Estimated by a model fitted to DFT

When the orthorhombic Zr2Se(100)/orthorhombic NiSb2(010) interface is calculated with surrogate r2SCAN+rVV10, the work of interfacial separation is 1.17 J/m2.
We ran surrogate r2SCAN+rVV10 on the interface between Au(001) and TiAl-terminated Ti3AlC(111) (remark: this method has passed no lab check, and failed one on pairs that react) and found that its work of separation (WoS) is 3.92 J/m2.